ML-r2SCAN+rVV10 predicts that a-Al₁₄Sn₁₄Si₁₃Te₅₉ (remark: a learned potential made the glass) has a material density of 4.93 g/cc.

ML-DFT (r2SCAN) gives amorphous Fe52Bi16Si24W8 (remark: a learned potential made the glass) a material density of 8.74 g/cc.

ML-r2SCAN+rVV10 predicts that a-(TiO₂)₀.₆₃₅(HfO₂)₀.₂₄(ZrO₂)₀.₀₈₃(Al₂O₃)₀.₀₄₂ (remark: a learned potential made the glass) has a material density of 5.42 g/cc.

ML-r2SCAN+rVV10 predicts that a-(Al₂O₃)₀.₄₅(Nb₂O₅)₀.₃₅₁(HfO₂)₀.₁₉₈ (remark: a learned potential made the glass) has a material density of 4.63 g/cc.

ML-r2SCAN+rVV10 gives a-(SiO₂)₀.₉₁(HfO₂)₀.₀₉ (remark: a learned potential made the glass) a material density of 2.71 g/cc.

ML-r2SCAN+rVV10 gives amorphous Si85Ca15 oxynitride with 57% N (remark: a learned potential made the glass) a material density of 2.83 g/cc.

ML-r2SCAN+rVV10 gives a-Ge₄₈Te₂₆Se₂₆ (remark: a learned potential made the glass) a material density of 5.16 g/cc.

ML-r2SCAN+rVV10 predicts that a-(SiO₂)₀.₆₇(TiO₂)₀.₃₃ (remark: a learned potential made the glass) has a material density of 2.58 g/cc.

ML-r2SCAN+rVV10 gives amorphous Al69H31 oxynitride with 30% N (remark: a learned potential made the glass) a material density of 3.05 g/cc.

ML-r2SCAN+rVV10 gives a-(La₂O₃)₀.₂₈₆(Ta₂O₅)₀.₂₁₈(SiO₂)₀.₃₉₁(GeO₂)₀.₁₀₅ (remark: a learned potential made the glass) a material density of 5.86 g/cc.

ML-DFT (r2SCAN) predicts that Fe₄₈Co₄₁Zr₁₁ amorphous alloy (remark: a learned potential made the glass) has a material density of 7.98 g/cc.

ML-r2SCAN+rVV10 gives amorphous Sn46Si43Zn11 oxide (remark: a learned potential made the glass) a material density of 4.49 g/cc.

ML-r2SCAN+rVV10 predicts that a-(In₂O₃)₀.₃₁₁(Ga₂O₃)₀.₂₂₁(GeO₂)₀.₃₆₁(Sc₂O₃)₀.₁₀₇ (remark: a learned potential made the glass) has a material density of 5.56 g/cc.

ML-r2SCAN+rVV10 gives a-(Ga₂O₃)₀.₂₇₅(ZnO)₀.₅₅₁(Li₂O)₀.₁₇₄ (remark: a learned potential made the glass) a material density of 4.75 g/cc.

ML-r2SCAN+rVV10 gives non-crystalline SiWOxNy (Si:W = 95:5, O:N = 8:92) (remark: a learned potential made the glass) a material density of 3.40 g/cc.

ML-r2SCAN+rVV10 predicts that amorphous Se55Al36P9 oxide (remark: a learned potential made the glass) has a material density of 3.57 g/cc.

ML-r2SCAN+rVV10 gives a-Ge₂₁Sb₅₆Se₂₃ (remark: a learned potential made the glass) a material density of 5.67 g/cc.

ML-r2SCAN+rVV10 predicts that amorphous Sb22As43Ge21Se14 (remark: a learned potential made the glass) has a material density of 5.25 g/cc.

ML-r2SCAN+rVV10 predicts that a-(SiO₂)₀.₆₃₁(Al₂O₃)₀.₁₉(GeO₂)₀.₁₇₉ (remark: a learned potential made the glass) has a material density of 2.66 g/cc.

ML-r2SCAN+rVV10 gives amorphous La94Al6 oxide (remark: a learned potential made the glass) a material density of 6.09 g/cc.

ML-r2SCAN+rVV10 gives a-Ge₂₃Te₂₈Se₁₁S₃₈ (remark: a learned potential made the glass) a material density of 3.93 g/cc.

ML-r2SCAN+rVV10 gives a-(ZnO)₀.₇(SiO₂)₀.₁₉(SnO₂)₀.₁₁ (remark: a learned potential made the glass) a material density of 5.03 g/cc.

ML-r2SCAN+rVV10 predicts that a-(Y₂O₃)₀.₅₂₄(SiO₂)₀.₃₈₇(Al₂O₃)₀.₀₈₉ (remark: a learned potential made the glass) has a material density of 4.43 g/cc.

ML-r2SCAN+rVV10 predicts that a-(SiO₂)₀.₈₄₄(Al₂O₃)₀.₁₀₄(Na₂O)₀.₀₅₂ (remark: a learned potential made the glass) has a material density of 2.30 g/cc.